Estimates for ideal, clean interfaces

Within ML-estimated r2SCAN+rVV10, cubic Ir₃Ge₇(100)/tetragonal ZrH₂(101) is found to have a work per unit area to separate the interface into two free surfaces of 2.26 J/m^2.

Within ML-estimated r2SCAN+rVV10, rock-salt LaBi(100)/cubic Rb₂PtCl₆(100) (remark: this method failed a lab check: work of separation) is found to have a work per unit area to separate the interface into two free surfaces of 0.35 J/m^2.

P4/mbm Ta3B2(110) on R-3m RbErO2(0001) was studied in ML-estimated r2SCAN+rVV10 (remark: this method failed a lab check: work of separation), where its work per unit area to separate the interface into two free surfaces equals 0.53 J/m^2.

Within ML-estimated r2SCAN+rVV10, Ca(111) on MgSiN2(100) (β-NaFeO2 structure) (remark: this method failed its lab check) is found to have a reversible work per unit area to separate the interface into two free surfaces of 1.98 J/m^2.